amorphous Si85Ir15 oxide / ML-r²SCAN+rVV10 (remark: a learned potential made the glass) / formation energy -2.8 eV/atom